According to ML-r²SCAN+rVV10, amorphous germanium-silicon-antimony-tellurium (8 at.% Ge, 18 at.% Si, 6 at.% Sb and 68 at.% Te) (remark: a learned potential made the glass) has an E of 18 GPa.
At the ML-r²SCAN level, orthorhombic Ag1 Al1 Cu5 Tc1 Y6 (Pmm2) shows an E_form of -0.2 eV atom⁻¹.